Estimates, from a fitted model

ML-estimated Debye θ [K]
Nb₀.₄Mo₀.₆ 389
La₃Ni₁.₇₇₆₆Zn₀.₁₁₃₄Sn₇ 247
La1 Ru4 S12 401
Nd3As5Pd6 252
C1 Sc2 Sn1 416
Au6 Cu5 Ho4 216
CaHgPd [P-62m] 194
ZrPt2Ga [Fm-3m] 169
Nb1 Tb1 Te1 218
Dy1 Mn2 Se9 202
As6 Ce3 Pd20 226
PCl5 160
Tb2 Y2 Zn1 207
Ho₃WSb₅.₂₅P₁.₇₅ 229
Rh4 Sb13 Te3 244
B4 Ni5 Sc2 571